Surrogate-model predictions

| Crystal | Method | Remark | Result |
|---|---|---|---|
| cubic KTaO3(110) deposited on orthorhombic CaH2(011) | ML-estimated r²SCAN+rVV10 | - | work of separation (WoS) 1 J/m2 |
| cubic Pb(110) deposited on cubic TiN(100) | ML-estimated r²SCAN+rVV10 | - | work of separation (WoS) 0.79 J/m2 |
| rhombohedral HgIn(10-14) deposited on orthorhombic Co2Si(101) | ML-estimated r²SCAN+rVV10 | - | work of separation (WoS) 2.35 J/m2 |
| hexagonal Zr(0001) deposited on monoclinic CoGe(110) | ML-estimated r²SCAN+rVV10 | - | work of separation (WoS) 4.15 J/m2 |
| hexagonal Mg(0001) deposited on orthorhombic InPO4(112) | ML-estimated r²SCAN+rVV10 | this method failed a lab check: work of separation | work of separation (WoS) 1.74 J/m2 |
| interface between W(110) and paratellurite-structured TeO2(101) | ML-estimated r²SCAN+rVV10 | this method failed a lab check: a work of adhesion's change between two substrates | interfacial cleavage energy 2.91 J/m2 |
| hexagonal AuSn(0001) deposited on orthorhombic BaGeO3(001) | ML-estimated r²SCAN+rVV10 | this method failed a lab check: work of separation | work of separation (WoS) 0.46 J/m2 |
| tetragonal Cr5B3(001) deposited on cubic GaAs(100) | ML-estimated r²SCAN+rVV10 | this method failed a lab check: work of separation | work of separation (WoS) 3.74 J/m2 |
| interface between Cd(0001) and B-terminated aluminium diboride-structured MgB2(0001) | ML-estimated r²SCAN+rVV10 | this method has passed no lab check, and failed one on pairs that react | interfacial cleavage energy 2.14 J/m2 |
| orthorhombic Sr2SnS4(100) deposited on monoclinic InNbO4(110) | ML-estimated r²SCAN+rVV10 | - | work of separation (WoS) 0.96 J/m2 |
| cubic YIr2(110) deposited on orthorhombic Ag2BaSnSe4(001) | ML-estimated r²SCAN+rVV10 | this method failed a lab check: work of separation | work of separation (WoS) 2.12 J/m2 |
| orthorhombic Cu3Sn(021) deposited on rhombohedral KPrO2(0001) | ML-estimated r²SCAN+rVV10 | this method failed a lab check: work of separation | work of separation (WoS) 0.5 J/m2 |
| orthorhombic Nb2C(011) deposited on orthorhombic YGe3(010) | ML-estimated r²SCAN+rVV10 | - | work of separation (WoS) 3.04 J/m2 |
| cubic ThGe(100) deposited on orthorhombic Cu3Sn(021) | ML-estimated r²SCAN+rVV10 | - | work of separation (WoS) 2.11 J/m2 |
| trigonal IrGe4(10-11) deposited on cubic TaC(100) | ML-estimated r²SCAN+rVV10 | - | work of separation (WoS) 1.87 J/m2 |
| P6/mmm ScB2(0001) on P-4m2 HgCdTe2(001) [zincblende (100)] | ML-estimated r²SCAN+rVV10 | this method failed a lab check: work of separation | work of separation (WoS) 2.17 J/m2 |
| tetragonal CoSn2(101) deposited on tetragonal Ta3B2(100) | ML-estimated r²SCAN+rVV10 | - | work of separation (WoS) 3.07 J/m2 |
| cubic Ag(100) deposited on orthorhombic Bi2GeO5(110) | ML-estimated r²SCAN+rVV10 | this method failed a lab check: work of separation | work of separation (WoS) 0.71 J/m2 |
| rhombohedral PrAlO3(01-12) deposited on orthorhombic Ba3GeO(010) | ML-estimated r²SCAN+rVV10 | - | work of separation (WoS) 1.88 J/m2 |
| orthorhombic Hf3AlN(021) deposited on monoclinic ZrTe3(001) | ML-estimated r²SCAN+rVV10 | - | work of separation (WoS) 1.74 J/m2 |
| tetragonal Sn(101) deposited on hexagonal ZnO(0001)B | ML-estimated r²SCAN+rVV10 | this method failed a lab check: work of separation | work of separation (WoS) 1.56 J/m2 |
| orthorhombic CrB4(101) deposited on tetragonal In(001) | ML-estimated r²SCAN+rVV10 | - | work of separation (WoS) 1.82 J/m2 |
| cubic Ta(110) deposited on cubic LaPt2(111) | ML-estimated r²SCAN+rVV10 | - | work of separation (WoS) 3.44 J/m2 |
| hexagonal Ru(0001) deposited on cubic Mo(111) | ML-estimated r²SCAN+rVV10 | - | work of separation (WoS) 4.97 J/m2 |